Predictions of a model fitted to DFT for real and hypothetical materials:

crystal & space group & theory & remark & result \\
\hline
Ag2 B2 Se3 Te1 & C2 & ML-r²SCAN & - & effective hole mass 0.66 mₑ \\
Zn (0001) on a monoclinic tungsten trioxide-type WO3 (−101) substrate & - & ML-r²SCAN+rVV10 with HSE06 band edges & - & electron Schottky barrier 0.11 eV \\
O2 Ti1 Zn1 & P-6 & ML-HSE & - & enthalpy of formation -2.23 eV/atom \\
Zr2Pd2Cu & P42/mnm & ML-r²SCAN & without LO-TO splitting & highest Γ-point phonon frequency 224 1/cm \\